# Machine-learning estimates for materials that may not exist (not first-principles results)

With ML-r2SCAN, we obtain for CaPu3CrCuSe6S2 (Cm, no. 8) an enthalpy of formation of -1.6 eV/atom.
With ML-r²SCAN+U, we obtain for K8MgCd4Ni3F24 (Cm, no. 8) an enthalpy of formation of -2.8 eV/atom.
Calculations on Hf7Ta7Cu2NiGe7 (Cm, no. 8) with ML-r2SCAN yield an enthalpy of formation of -0.5 eV/atom.
Calculations on TaTi2C (P4/nmm, no. 129) with ML-r2SCAN yield an enthalpy of formation of -0.4 eV/atom.
With ML-r2SCAN, we obtain for Rb3P6N11 (P4132) an enthalpy of formation of -0.7 eV/atom.
With ML-r2SCAN, we obtain for Sr2Ca4La2CuAu15 (Fm-3m) an enthalpy of formation of -0.7 eV/atom.
With ML-HSE06, we obtain for Sr2Y2O5 (Cmce, no. 64) an enthalpy of formation of -3.2 eV/atom.
Calculations on V2Te3Se2 (P-3m1, no. 164) with ML-r²SCAN+rVV10 yield an enthalpy of formation of -0.5 eV/atom.
With ML-HSE06, we obtain for HfSnC2 (R-3m, no. 166) an enthalpy of formation of -0.1 eV/atom.
With ML-r²SCAN+rVV10, we obtain for HfSn7O16 (I4mm, no. 107) an enthalpy of formation of -2.1 eV/atom.
With ML-r2SCAN, we obtain for K3IrF6 (P21/c, no. 14) an enthalpy of formation of -2.5 eV/atom.
With ML-r2SCAN, we obtain for Nb3Mo7 (C2/m, no. 12) an enthalpy of formation of -0.1 eV/atom.
Calculations on EuTi16Ge15O48 (R3) with ML-r²SCAN+U+rVV10 yield an enthalpy of formation of -2.5 eV/atom.
Calculations on Ba9Bi2Te6 (P21/c, no. 14) with ML-HSE06 yield an enthalpy of formation of -1.7 eV/atom.
Calculations on Li3SrNi3SbO8 (Cmm2, no. 35) with ML-r²SCAN+U yield an enthalpy of formation of -1.9 eV/atom.
Calculations on Cu3RuF8 (P21, no. 4) with ML-r²SCAN+U yield an enthalpy of formation of -1.7 eV/atom.